Machine-learning estimates, not calculations

With ML-predicted HSE06, we obtain for the copper-beryllium pair (Cu<sub>i</sub>–Be<sub>Ga</sub>) in GaN a pair binding energy (Be<sub>Ga</sub><sup>-</sup> + Cu<sub>i</sub><sup>+</sup> -> (Be<sub>Ga</sub>-Cu<sub>i</sub>)<sup>0</sup>, positive if bound) of 1.38 eV. Calculations on the lanthanum-hafnium pair (La<sub>Ga</sub>–Hf<sub>Ga</sub>) in GaSb with ML-predicted HSE06 yield a pair binding energy (Fermi energy at the conduction band edge, positive if bound) of 0.03 eV. Calculations on Fe on Al's site next to La on Al's site in alpha-Al2O3 [R-3c] with estimated HSE06 (remark: shallow levels aren't counted) yield a trap level E<sub>t</sub> − E<sub>v</sub> (+/0) of 1.38 eV. With ML-estimated HSE06, we obtain for the iron-lutetium pair (Fe<sub>i</sub>–Lu<sub>Ga</sub>) in β-Ga<sub>2</sub>O<sub>3</sub> [C2/m] a pair binding energy (Lu<sub>Ga</sub><sup>0</sup> + Fe<sub>i</sub><sup>2+</sup> -> (Lu<sub>Ga</sub>-Fe<sub>i</sub>)<sup>2+</sup>, positive if bound) of 0.06 eV. Calculations on Ca on Si's site next to interstitial Ni in diamond cubic Si [Fd-3m] with ML-HSE06 yield a pair binding energy (Ca<sub>Si</sub><sup>+</sup> + Ni<sub>i</sub><sup>0</sup> -> (Ca<sub>Si</sub>-Ni<sub>i</sub>)<sup>+</sup>, positive if bound) of 1.01 eV. With ML-predicted HSE06, we obtain for Na on Al's site next to O on N's site in wurtzite AlN [P63mc] a pair binding energy (Na<sub>Al</sub><sup>2-</sup> + O<sub>N</sub><sup>+</sup> -> (Na<sub>Al</sub>-O<sub>N</sub>)<sup>-</sup>, positive if bound) of 2.22 eV. Calculations on O on P's site next to W on In's site in zinc-blende InP [F-43m] with ML-HSE06 yield a pair binding energy (O<sub>P</sub><sup>+</sup> + W<sub>In</sub><sup>+</sup> -> (O<sub>P</sub>-W<sub>In</sub>)<sup>2+</sup>, positive if bound) of 0.42 eV. Calculations on the tin-chromium pair (Sn<sub>Ge</sub>–Cr<sub>Ge</sub>) in Ge with ML-HSE06 yield a pair binding energy (Fermi energy at the valence band edge, positive if bound) of 0.01 eV. With surrogate HSE06, we obtain for the germanium-carbon pair (Ge<sub>Y</sub>–C<sub>Y</sub>) in cubic Y<sub>2</sub>O<sub>3</sub> [Ia-3] (remark: shallow levels aren't counted) a trap level E<sub>t</sub> − E<sub>v</sub> (0/2−) of 4.17 eV. With ML-predicted HSE06, we obtain for the strontium-phosphorus pair (Sr<sub>Hf</sub>–P<sub>O</sub>) in HfO<sub>2</sub> [Pca2<sub>1</sub>] (remark: shallow levels aren't counted) a trap level E<sub>t</sub> − E<sub>v</sub> (−/3−) of 3.21 eV. With estimated HSE06, we obtain for the tin-niobium pair (Sn<sub>Zn</sub>–Nb<sub>Zn</sub>) in InGaZnO<sub>4</sub> [P2/m] (ordered alloy phase) a pair binding energy (Fermi energy at mid-gap, positive if bound) of -1.57 eV. Calculations on the iron-vacancy pair (Fe<sub>i</sub>–Vac<sub>Si</sub>) in sinoite (Si<sub>2</sub>N<sub>2</sub>O) with estimated HSE06 yield a pair binding energy (neutral pair from neutral constituents, positive if bound) of 5.04 eV.